Calculated results with some random noise added

1. monoclinic hafnium oxide, $\mathrm{Nb_{Hf}}$-$\mathrm{v_{O}}$ complex: approximate DFT-HSE06 pair binding energy (positive if bound) for neutral defects 0.85 eV
2. 3C-SiC (space group F-43m), O on C's site next to interstitial H: approximate DFT-HSE06 transition level ε(+/3+) measured from the VBM 0.56 eV